Estimates from a network trained on simulations:

Task: estimate the ML-r2SCAN+rVV10 result for triclinic C10H9IO2S in P-1.
Answer: bulk elastic modulus 11.4 GPa

Task: estimate the ML-r2SCAN, from the Fermi surface result for BaAu8Al4 in I4/mmm.
Answer: mean plasma frequency 5.05 eV